Within ML-DFT (r2SCAN), Hf2FeP2 (P63/mmc, #194) is found to have a specific heat at constant volume at 298 K of 0.233 kJ/(kg K).
Within ML-r2SCAN+rVV10, RbLa2AlSnP4 (P63mc) is found to have a specific heat at constant volume at 298 K of 0.329 kJ/(kg K).
BaEu2Sn3O12 (P21/m, #11) was studied in ML-DFT (r2SCAN), where its specific heat at constant volume at 298 K equals 0.358 kJ/(kg K).
Y(HCaO2)3 (R3m, #160) was studied in ML-DFT (r2SCAN), where its specific heat at constant volume at 298 K equals 0.769 kJ/(kg K).
MgAg2GeAs2Se7 (P63/m, #176) was studied in ML-DFT (r2SCAN), where its specific heat at constant volume at 298 K equals 0.304 kJ/(kg K).
Within ML-r2SCAN+rVV10, Cd4GaFeAg2Te8 (Pna21) is found to have a specific heat at constant volume at 298 K of 0.214 kJ/(kg K).
Cs2SnO2Cl4 (C2/m, #12) was studied in ML-r2SCAN+rVV10, where its specific heat at constant volume at 298 K equals 0.366 kJ/(kg K).
PtV2O6 (P1) was studied in ML-r2SCAN+U, where its specific heat at constant volume at 298 K equals 0.411 kJ/(kg K).